# Learned estimates of DFT results for known or invented materials (not calculations)

We ran ML-r²SCAN+rVV10 on GaIn$_{7}$As$_{8}$ [#216] (at T = 300 K) and found that its median lifetime of heat-carrying phonons is 139 ps. When Zn$_{14}$InMg [#38] is calculated with ML-r2SCAN, the interband contribution to ε$_{2}$ at 1.25 eV is 55. We ran ML-r2SCAN on Al$_{2}$AuRh [#38] and found that its interband contribution to ε$_{2}$ at 5 eV is 7.7. When Pr$_{2}$O$_{2}$Te [#164] is calculated with ML-r2SCAN, the polaronic binding energy of a conduction electron is 65 meV. We ran ML-r²SCAN shifted to the HSE06 gap on CBiO3 [P21/c] and found that its Δn (long-wavelength limit) is 0.18. We ran ML-r²SCAN+rVV10 on the (101) surface of Li$_{2}$BeGeRuS$_{6}$ [#24] and found that its occupied surface-state level above the bulk VBM is 0.25 eV. We ran ML-r2SCAN on ZnSe$_{2}$ [#205] and found that its vibrational Helmholtz energy A$_{vib}$ at 1000 K is -454 meV/atom. When Pt$_{6}$Sc$_{2}$B [#166] is calculated with ML-r2SCAN, the DOS(E$_{F}$) is 0.34 per eV per atom. When Mg3BeZnSe4S [R3m] is calculated with ML-r²SCAN+rVV10, the elastic constant C$_{33}$ is 109 GPa. When BeNa$_{2}$SiSe$_{4}$ [#5] is calculated with ML-r2SCAN, the estimated E$_{g}$^dir is 3.1 eV. We ran ML-r²SCAN+rVV10 shifted to the HSE06 gap on Ir(BrO3)(OH) [Pnma] and found that its Δn (long-wavelength limit) is 0.8. We ran ML-r2SCAN on Au$_{8}$Ir$_{3}$Ni$_{7}$Mg$_{3}$La$_{6}$ [#174] and found that its DOS at E$_{F}$ with SOC is 0.50 per eV per atom.